Estimates for ideal, clean interfaces

estimated r2SCAN+rVV10 gives a Sr3GeO(100)/ScF3(110) stack an interfacial work of separation of 0.8 J m⁻².
estimated r2SCAN+rVV10 predicts that a PdAs2(110)/Pt(110) stack has an interfacial work of separation of 3.2 J m⁻².